{"formula": "Sr7Au5", "sg": "C2/m", "case": "(510) surface", "xc": "ML-r2SCAN+rVV10", "electron work function [eV]": 2.72}
{"formula": "V₃InAuS₄O₄", "sg": "Pmmm", "xc": "ML-r²SCAN", "B_0 [GPa]": 80}